Surrogate-model predictions

compound & case & functional & remark & result \\
\hline
4H-SiC & Al incorporated on the Si sublattice adjacent to Sn incorporated on the C sublattice & ML-estimated HSE & shallow levels aren't counted & E$_{c}$ − ε(−1/0) 1.52 eV \\
polar orthorhombic HfO$_{2}$ & Ru interstitial migration, q=+2 & ML-predicted r²SCAN & - & migration barrier 3.15 eV \\